{"compound": "2L-P₂Te₂S", "method": "ML-r²SCAN+rVV10", "remark": "this method failed a lab check", "interfacial work of separation [J/m^2]": 0.32}